Surrogate-model predictions

BaPdS<sub>2</sub>(110) (Cmcm) with an As(0001) (R-3m) overlayer by ML-estimated r2SCAN+rVV10 (remark: this method failed a lab check: work of separation) → separation work 0.36 J m-2
Yb(111) (Fm-3m) with a NiSi(001) (Pnma) overlayer by ML-estimated r2SCAN+rVV10 → separation work 2.81 J m-2
AgAlTe<sub>2</sub>(101) (I-42d) with a Sc<sub>3</sub>InN(110) (Pm-3m) overlayer by ML-estimated r2SCAN+rVV10 (remark: this method failed a lab check: work of separation) → separation work 1.83 J m-2
SrMnO<sub>3</sub>(111) (Pm-3m) with a LuIr<sub>2</sub>(111) (Fd-3m) overlayer by ML-estimated r2SCAN+rVV10 (remark: this method failed a lab check: work of separation) → separation work 3.98 J m-2
SrGd<sub>2</sub>O<sub>4</sub>(001) (Pnma) with a Cs<sub>2</sub>SnCl<sub>6</sub>(100) (Fm-3m) overlayer by ML-estimated r2SCAN+rVV10 → separation work 0.3 J m-2
YB<sub>2</sub>(10-11) (P6/mmm) with a Mo<sub>3</sub>Ga(100) (Pm-3n) overlayer by ML-estimated r2SCAN+rVV10 → separation work 4.22 J m-2
P-3m1 SrMg2Sb2(10-11) on P63/mmc BaAgP(10-10) by ML-estimated r2SCAN+rVV10 → separation work 0.8 J m-2
BaSe<sub>3</sub>(100) (P-42<sub>1</sub>m) with a Cu<sub>2</sub>SnTe<sub>3</sub>(010) (Imm2) overlayer by ML-estimated r2SCAN+rVV10 (remark: this method failed a lab check: work of separation) → separation work 0.34 J m-2
HfO<sub>2</sub>(101) (P4<sub>2</sub>/nmc) with a Cu<sub>3</sub>AsS<sub>4</sub>(010) (Pmn2<sub>1</sub>) overlayer by ML-estimated r2SCAN+rVV10 → separation work 0.8 J m-2
LuRh<sub>2</sub>(111) (Fd-3m) with a PdCoO<sub>2</sub>(01-12) (R-3m) overlayer by ML-estimated r2SCAN+rVV10 → separation work 3.26 J m-2
RbGeI<sub>3</sub>(100) (Pm-3m) with a RhTe(10-10) (P6<sub>3</sub>/mmc) overlayer by ML-estimated r2SCAN+rVV10 (remark: this method failed a lab check: work of separation) → separation work 0.28 J m-2
LiC(011) (Immm) with a ThP(100) (Fm-3m) overlayer by ML-estimated r2SCAN+rVV10 (remark: this method failed a lab check: work of separation) → separation work 0.87 J m-2
Ge<sub>2</sub>Sb<sub>2</sub>Te<sub>5</sub>(0001) (P-3m1) with a TaSi<sub>2</sub>(0001) (P6<sub>4</sub>22) overlayer by ML-estimated r2SCAN+rVV10 (remark: this method failed a lab check: work of separation) → separation work 1.02 J m-2
LaS(100) (Fm-3m) with a MnSb(10-10) (P6<sub>3</sub>/mmc) overlayer by ML-estimated r2SCAN+rVV10 → separation work 1.08 J m-2
CaTi<sub>2</sub>O<sub>4</sub>(021) (Cmcm) with a Li(110) (Im-3m) overlayer by ML-estimated r2SCAN+rVV10 → separation work 2.09 J m-2
AlN(10-10) (P6<sub>3</sub>mc) with a NiSb<sub>2</sub>(010) (Pnnm) overlayer by ML-estimated r2SCAN+rVV10 (remark: this method failed a lab check: work of separation) → separation work 1.17 J m-2
Sr(0001) (P6<sub>3</sub>/mmc) with a RhTe(10-11) (P6<sub>3</sub>/mmc) overlayer by ML-estimated r2SCAN+rVV10 → separation work 2.15 J m-2
CuInS<sub>2</sub>(101) (I-42d) with a LaSeF(10-12) (P6<sub>3</sub>/mmc) overlayer by ML-estimated r2SCAN+rVV10 → separation work 0.7 J m-2
Ag<sub>3</sub>PS<sub>4</sub>(010) (Pmn2<sub>1</sub>) with a HfH<sub>2</sub>(112) (I4/mmm) overlayer by ML-estimated r2SCAN+rVV10 (remark: this method failed a lab check: work of separation) → separation work 1.35 J m-2
MoTe<sub>2</sub>(0001) (P6<sub>3</sub>/mmc) with a Na<sub>2</sub>PtO<sub>2</sub>(001) (Immm) overlayer by ML-estimated r2SCAN+rVV10 → separation work 0.43 J m-2
LiC(011) (Immm) with a Fe<sub>3</sub>Al(100) (Fm-3m) overlayer by ML-estimated r2SCAN+rVV10 (remark: this method failed a lab check: work of separation) → separation work 1.95 J m-2
Pm-3m ZrRu(100) on Fm-3m Pt(100) by ML-estimated r2SCAN+rVV10 → separation work 6.16 J m-2
Al<sub>5</sub>C<sub>3</sub>N(0001) (P6<sub>3</sub>/mmc) with a Hf(0001) (P6<sub>3</sub>/mmc) overlayer by ML-estimated r2SCAN+rVV10 (remark: this method failed a lab check: work of separation) → separation work 3.3 J m-2
LaRh(010) (Cmcm) with a HfC(100) (Fm-3m) overlayer by ML-estimated r2SCAN+rVV10 → separation work 1.65 J m-2